Al1 Ba12 Mg2 Zn3 (Fmmm) / ML-r²SCAN / bare plasma frequency ωpl 1.75 eV
As3 Mn3 Ni1 Pt2 (Amm2) / ML-r²SCAN / bare plasma frequency ωpl 2.73 eV
BaIrBi5 (Pmc21) / ML-r²SCAN / bare plasma frequency ωpl 2.58 eV
Ga2AuAs2O (C2/m) / ML-r²SCAN / bare plasma frequency ωpl 2.27 eV
Co9 Cr1 Y2 (P4/mmm) / ML-r²SCAN / bare plasma frequency ωpl 3.18 eV
B14 Be21 Co2 Ni3 (Pbcm) / ML-r²SCAN / bare plasma frequency ωpl 2.36 eV
Ti8VAl2 (C2/m) / ML-r²SCAN / bare plasma frequency ωpl 1.50 eV
Bi2 La1 Sc2 Y1 (Pnma) / ML-r²SCAN / bare plasma frequency ωpl 1.93 eV
Co5 Hf4 Mg1 (P4/mmm) / ML-r²SCAN / bare plasma frequency ωpl 3.31 eV
Al3 Co2 La1 (Cmcm) / ML-r²SCAN / bare plasma frequency ωpl 2.21 eV
Ce1 Co3 Ge1 Hf2 Si2 (Cccm) / ML-r²SCAN / bare plasma frequency ωpl 2.11 eV
As2 Ge2 La4 Sn3 (P42/mmc) / ML-r²SCAN / bare plasma frequency ωpl 3.34 eV
RuIrO5 (P4/nmm) / ML-r²SCAN+rVV10 / bare plasma frequency ωpl 3.86 eV
CaGe10Pd4Pt7 (P63/m) / ML-r²SCAN / bare plasma frequency ωpl 3.13 eV
Ca1 Mg2 Rh1 (Pnma) / ML-r²SCAN / plasma energy ħω_p (r2SCAN) 3.71 eV
Ca1 Ga2 Sb2 (P63/mmc) / ML-r²SCAN+rVV10 / bare plasma frequency ωpl 0.95 eV
Ge1 Ir2 Sc2 (C2/c) / ML-r²SCAN / bare plasma frequency ωpl 2.57 eV
Ag1 Al11 Pt24 Y3 (P63/mmc) / ML-r²SCAN / bare plasma frequency ωpl 2.81 eV
Ca2 Co1 Fe2 La3 Mn1 (P21/m) / ML-r²SCAN / bare plasma frequency ωpl 1.52 eV
Co2 Hf3 Pt18 Sc1 (P63/mmc) / ML-r²SCAN / bare plasma frequency ωpl 3.00 eV
Co1 Ga3 Sr2 Zn4 (P-4m2) / ML-r²SCAN / bare plasma frequency ωpl 3.54 eV
B1 Eu1 (Pm-3m) / ML-r²SCAN / bare plasma frequency ωpl 2.95 eV
PdZnIn (P63/mmc) / ML-r²SCAN / bare plasma frequency ωpl 7.38 eV
Mo3 Pt2 Rh3 (Pmmm) / ML-r²SCAN / bare plasma frequency ωpl 5.08 eV